Rough figures, taken from calculations and perturbed at random

Formula & Space group & Case & Theory & (2-/0) defect level above the top of the valence band [eV] \\
\hline
wurtzite AlN & P63mc & interstitial H next to interstitial H & approximate HSE06 hybrid DFT & 4.33 \\